Crystal  Symmetry  Theory  ω_p [eV]
Er2IrCu3  R-3m  ML-r2SCAN  4.21